Machine-learning estimates, not calculations

[estimated r2SCAN+rVV10] V2MoO8(010) (Cmm2) on AgBr(111) (Fm-3m): W_sep = 0.64 J m⁻²
[estimated r2SCAN+rVV10] Cu3Sn(100) (Pmmn) on Ir3Si(101) (I4/mcm): W_sep = 3.55 J m⁻²
[estimated r2SCAN+rVV10] Pbam Bi2Al4O9(100) on P-4m2 AlInAs2(112) [zincblende (110)]: W_sep = 0.72 J m⁻²
[estimated r2SCAN+rVV10] Pd2Ge(10-10) (P-62m) on Sc3InN(110) (Pm-3m): W_sep = 2.97 J m⁻²
[estimated r2SCAN+rVV10] Bi2Ir2O7(111) (Fd-3m) on Ru7B3(0001) (P63mc): W_sep = 3.48 J m⁻²
[estimated r2SCAN+rVV10] Nb2B3(010) (Cmcm) on Ti5Si4(100) (P41212): W_sep = 3.98 J m⁻²
[estimated r2SCAN+rVV10] ZrTe3(10-1) (P21/m) on Ta2AlC(0001) (P63/mmc): W_sep = 2.77 J m⁻²
[estimated r2SCAN+rVV10] Ir2P(110) (Fm-3m) on Ta(111) (Im-3m): W_sep = 5.6 J m⁻²
[estimated r2SCAN+rVV10] Li(100) (Im-3m) on CoAl(100) (Pm-3m): W_sep = 2.86 J m⁻²
[estimated r2SCAN+rVV10] P2/c InTaO4(110) on F-43m TiPtGe(110): W_sep = 2.11 J m⁻²
[estimated r2SCAN+rVV10] P63/mmc Ru(10-10) on Pa-3 FeS2(100) (remark: this method failed a lab check: work of separation): W_sep = 2.7 J m⁻²
[estimated r2SCAN+rVV10] LiI(100) (Fm-3m) on GaSb(100) (F-43m): W_sep = 0.44 J m⁻²
[estimated r2SCAN+rVV10] Ti3AlC2(0001) (P63/mmc) on BN(111)B (F-43m) (remark: this method failed a lab check: work of separation): W_sep = 3.97 J m⁻²
[estimated r2SCAN+rVV10] BaF2(110) (Fm-3m) on Ba2BiSbO6(11-20) (R-3): W_sep = 0.62 J m⁻²
[estimated r2SCAN+rVV10] GaN(11-20) (P63mc) on LiBr(100) (Fm-3m): W_sep = 1.23 J m⁻²
[estimated r2SCAN+rVV10] Bi2MoO6(100) (Pca21) on CaAl4O7(100) (C2/c): W_sep = 1.58 J m⁻²
[estimated r2SCAN+rVV10] Pnma FeB(210) on Fm-3m PrH2(110): W_sep = 2.02 J m⁻²
[estimated r2SCAN+rVV10] Pb(100) (Fm-3m) on YPt3(111) (Pm-3m): W_sep = 2.16 J m⁻²
[estimated r2SCAN+rVV10] TaMoN(001) (P4/nmm) on BaWO4(001) (I41/a) (remark: this method failed a lab check: work of separation): W_sep = 1.05 J m⁻²
[estimated r2SCAN+rVV10] Tc(0001) (P63/mmc) on Ir(110) (Fm-3m): W_sep = 5.43 J m⁻²
[estimated r2SCAN+rVV10] YAg(100) (Pm-3m) on ZrSi2(001) (Cmcm): W_sep = 2.78 J m⁻²
[estimated r2SCAN+rVV10] Zn(0001)–MnP-type PdSi(111) interface (remark: this method has passed no lab check, and failed one on pairs that react): W_sep = 1.64 J m⁻²
[estimated r2SCAN+rVV10] InTe(111) (Fm-3m) on LuMg(111) (Pm-3m): W_sep = 2.74 J m⁻²
[estimated r2SCAN+rVV10] PtIn2(111) (Fm-3m) on TeO2(110) (P41212) (remark: this method failed a lab check: work of separation): W_sep = 0.62 J m⁻²